Approximate values: calculated results with some random noise added.

If approximate r2SCAN meta-GGA is used for In migration by the vacancy mechanism in Ti (P63/mmc, hcp, on Ti's site, paired with a vacancy of Ti), the resulting energy barrier for migration within the (0 0 1) plane is about 0.99 eV.
The approximate HSE06 hybrid DFT migration barrier for 3D diffusion for S_i migration in zinc-blende GaP (q=0) is about 1.02 eV.
In approximate HSE06 hybrid DFT, the energy barrier for migration within the (0 0 1) plane associated with Br migration by the interstitial mechanism in TiO2 (I41/amd, anatase, charge -1) is about 1.11 eV.
Next is Pt_i migration in rhombohedral LiTaO3 (q=0), where approximate HSE06 hybrid DFT puts the barrier to migration in the [2 1 1] direction at about 0.88 eV.
With the approximate r2SCAN meta-GGA functional, the barrier to migration in the [0 1 0] direction for Ag migration by the interstitial mechanism in Ga2O3 (C2/m, β-phase, charge +1) works out to 0.15 eV.
Q: What is the approximate r2SCAN meta-GGA migration barrier for 3D diffusion for Sn migration by the interstitial mechanism in SiC (F-43m, 3C, charge +4)? A: about 4.97 eV.
Approximate HSE06 hybrid DFT puts the migration barrier for 3D diffusion for Ge_i migration in zinc-blende BN (q=0) at 6.2 eV.
